At the ML-r2SCAN level, CuZn(SO4)2 (C2/m) shows a splitting between the top valence band and the next same-spin band of 0.306 eV.
At the ML-r2SCAN level, Li2UAl3 (C2/m) shows a highest magnetic moment on any atom of 2.29 μ_B.